Estimates, from a fitted model

compound | ML-estimated band-gap energy [electron volts]
AlCsS2: 4.70
Ga4Sb3Tl3Se7S5: 1.75
TiNa5N3: 2.02
Ca0.4Hf0.6P2: 0.68
CsBi0.92Sb0.08S2: 1.44
GaLiK2P2: 1.88
YCsGeS4: 3.26
VRbSe2O7: 2.71
Pb0.3Ge0.7S0.3Te0.7: 0.64
Sn0.94Cu0.06O2: 3.74
GeO1.02Se0.98: 2.99
Mo3Rb4Cs3AsO15: 4.05
Be0.95Cd0.05Ag2GeS4: 2.87
LuPSe4: 1.93
CoBaSeF: 1.32
Yb0.19Lu0.81VO4: 3.72
KNdSiS3.8Se0.2 (P21): 3.34
Li1.46As0.4Se1.54: 2.02
CuYBaSe3: 2.01
Cd2S2Bi7: 0.38
In4BrCl3O4: 3.75
NbO0.89Br0.2N0.8: 1.44
POI: 2.88
BaV2Co0.4Ni1.6O8: 1.87